| Formula | Space group | System | Functional | Remark | Result |
|---|---|---|---|---|---|
| amorphous indium zinc gallium oxide (Zn/(In+Zn+Ga) = 0.13, Ga/(In+Zn+Ga) = 0.06) | - | - | ML-r2SCAN+rVV10 | a learned potential made the glass | elastic modulus (E) 108 GPa |
| lanthanum tristannide(100) surface | #225 | - | ML-r2SCAN meta-GGA | - | γ_surf 0.59 J m⁻² |
| amorphous Sb70Al30 oxynitride with 21% N | - | - | an ML model of a learned potential | - | volumetric mass density 4.69 g/cm³ |
| MoPd₁₂Sn₃ | #123 | - | ML-r2SCAN meta-GGA | - | estimated E_gap 0.00 eV |
| Cs3LiCe2Se6 | C2/m | (20-1) surface | ML-r2SCAN+rVV10 | - | E_vac − E_VBM 3.98 eV |
| FeNi | #123 | - | ML-DFT (PBEsol) | - | bulk resistivity at room temperature 2.44 μΩ-cm |
| Ba2TaO(PO4)2F | P21 | - | ML-r2SCAN meta-GGA | - | electronic part of the relative permittivity (εel) 2.85 |
| Mg₂Pt₄Ni₂B | #139 | - | ML-r2SCAN meta-GGA | - | unscreened plasma frequency 3.68 eV |